# Learned estimates of DFT results (not calculations)

Q: What does ML-r²SCAN, quasi-harmonic to first order give for HfTi3N4 (space group Cmmm)?
A: The r2SCAN-calculated average linear thermal expansivity at T = 300 K is 7.4 10⁻⁶/K.

Q: What does ML-r2SCAN give for the largely disordered AlMo/Al2O3 interface, with 2 interfacial O atoms per nm² (remark: a learned potential made the glass)?
A: The ideal work of separation with unrelaxed surfaces is 2.16 J m⁻².

Q: What does ML-r2SCAN give for SnPd7(100) (space group Fm-3m)?
A: The H2O adsorption energy (r2SCAN) is -0.46 eV.

Q: What does ML-r²SCAN+rVV10 with HSE06 band edges give for P-3m1 Ag2F(01-11) on I41/amd TbVO4(100) (remark: this method failed a lab check; 4f levels left out)?
A: The n-type Schottky barrier height is 0.87 eV.

Q: What does ML-r²SCAN+rVV10 with HSE06 band edges give for a Pnma Ca2Si (001)/R-3m SnSb2Te4 (0001) stack?
A: The valence band offset E_v(Ca2Si) − E_v(SnSb2Te4) is 0.34 eV.

Task: estimate the ML-r²SCAN+rVV10 result for ordered Ba0.5Sr0.5Te2 (space group P4/nbm).
Answer: average electron effective mass 0.48 mₑ

Q: What does ML-HSE06 give for the point defect Se_{Pd} in Na2PdSeS (space group Cmc21) (remark: further charges may be stable)?
A: The (0/+) defect level above the top of the valence band is 0.43 eV.

Q: What does ML-r²SCAN+U+rVV10 give for PbMn2I6 (space group C2/m)?
A: The valence-band hole effective mass is 1.30 mₑ.

Task: estimate the ML-r2SCAN result for YRu2Zn2(001) (space group I4/mmm).
Answer: γ_surf 1.30 J m⁻²

Q: What does ML-r²SCAN+rVV10 with HSE06 band edges give for a F-43m SiC (110)/Fm-3m Rb2TeCl6 (111) stack, fit 2?
A: The valence band offset E_v(SiC) − E_v(Rb2TeCl6) is 1.01 eV.

Task: estimate the ML-r²SCAN+rVV10 with HSE06 band edges result for the Pm-3m YMg (100)/P312 SrGeTeO6 (11-20) interface (remark: this method failed a lab check).
Answer: n-type Schottky barrier height 0.63 eV

Task: estimate the ML-r2SCAN result for the (01-13) surface of YbPtIn (space group P-3m1).
Answer: vacuum work function 3.56 eV

Task: estimate the ML-r²SCAN+rVV10 result for two-layer SiSe2 (remark: this method failed a lab check).
Answer: interfacial work of separation 0.248 J m⁻²

Task: estimate the ML-r2SCAN result for CdBeSbAs (space group P21/c).
Answer: estimated E_g 0.46 eV

Q: What does ML-r²SCAN+rVV10 give for ScAl3(BO3)4 (space group R32)?
A: The bulk elastic modulus is 218 GPa.

Q: What does ML-HSE06 give for a-Sr0.71Si0.29Ox (remark: a learned potential made the glass)?
A: The estimated band gap including tail states is 4.63 eV.

Task: estimate the ML-r2SCAN result for GdMnGa3CoRh2 (space group Cmmm).
Answer: ΔH_f -0.60 eV/atom

Task: estimate the ML-r²SCAN with HSE06 band edges result for the point defect F_{O} in K3VO3S (space group P21/m) (in the growth that favours it most) (remark: further charges may be stable).
Answer: midgap formation energy 0.81 eV

Task: estimate the ML-r²SCAN+rVV10 result for a-Hf–Si–Se (6 at.% Hf, 25 at.% Si and 69 at.% Se) (remark: a learned potential made the glass).
Answer: E-modulus 14.2 GPa

Q: What does ML-r2SCAN give for the (111) surface of CaPt2Si2 (space group P4/nmm)?
A: The vacuum work function is 4.06 eV.

Q: What does ML-r2SCAN give for Dy3Er2P5O20 (space group I41/a)?
A: The isotopically pure average lattice thermal conductivity at 300 K (r2SCAN, BTE) is 3.4 W/(m K).

Q: What does ML-r2SCAN give for the (21-1) surface of Ag2CdSnSe2Te2 (space group P-1)?
A: The meta-GGA (r2SCAN) adsorption energy for *S is 0.31 eV.

Task: estimate the ML-r²SCAN+rVV10 with HSE06 band edges result for the R-3m Bi4Se3 (0001)/Pnma BaBr2 (001) interface (remark: this method failed a lab check).
Answer: n-type Schottky barrier height 2.98 eV

Q: What does ML-r2SCAN give for YSc2In2N5(110) (space group P-1)?
A: The γ_surf is 1.08 J m⁻².

Task: estimate the ML-r²SCAN+U result for K3Na2Cu3Ti4O12 (space group C2/m).
Answer: low-frequency dielectric constant 18.3

Q: What does ML-HSE06, on the structure from r²SCAN give for LiGd2Al7O14 (space group Pnma)?
A: The high-frequency dielectric constant (HSE06) is 3.27.

Task: estimate the ML-r2SCAN result for amorphous Se89Al11 oxynitride with 18% N (remark: a learned potential made the glass).
Answer: estimated band gap including tail states 2.54 eV

Q: What does ML-r²SCAN+U give for BeNiO2 (space group P3m1)?
A: The bulk elastic modulus is 201 GPa.

Q: What does ML-r²SCAN+rVV10 give for Be2SnSiCs4 (space group I-4)?
A: The estimated E_g is 0.78 eV.

Task: estimate the ML-r2SCAN result for LaIrGe3(011) (space group Cccm).
Answer: vacuum work function 3.65 eV

Q: What does ML-r²SCAN with HSE06 band edges give for RuB2/ZnS (110) (remark: this method failed a lab check)?
A: The n-type Schottky barrier height is 1.32 eV.

Q: What does ML-r2SCAN give for the (001) surface of MgNbAu2 (space group P4/mmm)?
A: The vacuum work function is 3.87 eV.